Machine-learning estimates for real and hypothetical materials (not calculations).

[ML-DFT (r2SCAN)] YPdF7(10-1) surface (space group P2_1/c), from the bulk band edges: valence band maximum below the vacuum level = 9.7 eV
[ML-hybrid DFT (HSE06)] Li2TiN2(001) surface (space group P4_2/nmc), from the bulk band edges: valence band maximum below the vacuum level = 4.2 eV
[ML-hybrid DFT (HSE06)] Na2LiAlP2(011) surface (space group Ibam), from the bulk band edges: valence band maximum below the vacuum level = 4.5 eV
[ML-hybrid DFT (HSE06)] CrTiMoO8(12-1) surface (space group P2_1/m), from the bulk band edges: valence band maximum below the vacuum level = 9.4 eV